These notes report only estimates from a machine-learned model of what the named methods would give, not calculations or measurements. Some random noise has been added.

The estimated r²SCAN prediction for the solute segregation energy (energy with the dopant at its preferred interface site less that with it in the semiconductor) of the Er/SiGe (001) interface with substitutional beryllium (remark: an idealized interface) is about -0.8 eV.
The binding energy of the complex for neutral pair from neutral constituents (isolated defects minus complex) that estimated HSE06 assigns to Re on a lattice site paired with Cl in an interstitial position (Re$_\text{Si}$–Cl$_\text{i}$) in silicon is 1.84 eV.
The estimated r²SCAN data give the segregation energy per atom (most stable interface position minus a position inside the semiconductor) for LaGe (relaxed from COD 7222537) on Ge (110) with oxygen at an interstitial site at the interface (remark: an idealized interface) as -3.6 eV.
Based on estimated HSE06, the association energy for neutral pair from neutral constituents (energy cost of separating the pair) for a Be–P defect pair (Be$_{Cu}$–P$_{O}$) in cuprite red copper oxide is estimated at 1.0 eV.
The estimated HSE06 value of the binding energy (positive if they attract) (between neutral defects) for H on As's site next to interstitial Ni in zinc-blende AlAs (F-43m) is 2.93 eV.
The predicted E_bind (neutral pair from neutral constituents, positive = bound) for Fe on Si's site next to interstitial vanadium in zinc-blende SiGe (F-43m, an ordered alloy), using estimated HSE06, is about 2.5 eV.
We report the estimated HSE06 total binding energy for a vacancy whose nearest neighbours include two Al and one P in diamond-cubic Ge (remark: all defects neutral) as 2.53 eV.
Using estimated r2SCAN+rVV10, we find that the relaxed separation work for the Al3Sc (111)/TiSi2 (001) (C49 structure) interface with sulfur at an areal density of 4.2 nm^-2 (remark: this method has passed no lab check, and failed one on pairs that react) is 1.0 J m-2.
